These calculated values have been blurred a little, so none is exact

HfO2 in Pca21, Sc on Hf's site next to Y on Hf's site by approximate HSE06 hybrid DFT (remark: the host may rearrange around Sc_Hf–Y_Hf(0)) -> (0/2−) transition level above the valence band 1.09 eV
cubic Y2O3 in Ia-3, N on O's site next to a vacancy of O by approximate HSE06 hybrid DFT (remark: N_O–v_O(+6) has rearranged away from the named sites; N_O–v_O(+6) may not be converged; N_O–v_O(+5) may not be converged) -> (6+/5+) transition level above the valence band 0.07 eV